Machine-learning estimates, not calculations

We ran ML-estimated HSE06 on the H_i defect next to the Li interstitial in HfZrO4 (Pc) (an ordered alloy) and found that its binding energy of the complex formed via H_i(-1) + Li_i(-1) → H_i–Li_i(-2) is 0.36 eV.

We ran ML-predicted HSE06 on Na occupying one Mo site and the Mo_S substitutional defect side by side in bulk 2H-MoS2 and found that its binding energy (positive if they attract) (Mo_S(0) + Na_Mo(-2) → Mo_S–Na_Mo(-2)) is 1.21 eV.

We ran ML-predicted HSE06 on Cl at an interstitial site as a nearest neighbour of a vacancy on the Si sublattice in 4H-SiC (P63mc) and found that its binding energy at E_F = the conduction band's bottom is 3.17 eV.

When interstitial H next to interstitial N in bixbyite In2O3 is calculated with ML-HSE06, the binding energy for all-neutral constituents is 1.82 eV.

We ran ML-HSE06 on a nearest-neighbor pair of interstitial chromium and substitutional niobium on the hafnium sublattice in monoclinic HfO2 and found that its binding energy associated with Nb_Hf(-1) + Cr_i(-2) → Nb_Hf–Cr_i(-3) is 0.14 eV.

When the nearest-neighbour pair of Y substituting for Ga and the Y_Ga substitutional defect in zinc-blende GaAs (F-43m) is calculated with ML-estimated HSE06, the stabilization energy of the pair in Y_Ga(0) + Y_Ga(0) → Y_Ga–Y_Ga(0) is -0.1 eV.

We ran estimated HSE06 on Ca on Ga's site next to Sc on Ga's site in beta-Ga2O3 (C2/m) and found that its binding energy (positive if they attract) (between neutral defects) is 0.1 eV.

When the Co_Ge-O_i pair in zinc-blende SiGe (an ordered alloy) is calculated with surrogate HSE06, the binding energy of the pair in charge state +1 is 0.61 eV.